Estimates, from a fitted model

compound | ML-estimated bandgap [eV]
K3GaCl6 = 5.16
Mg2Ge0.98Si0.02O4 = 6.21
YIn3Bi2S9 = 1.40
CsPbBr2.66Cl0.34 = 2.40
Al2GeTe4 = 1.23
cubic Er0.7Pr0.3Ni0.96Sb (F-43m) = 0.14
BaNaB5Te9 = 1.53
InSbTeZn = 0.99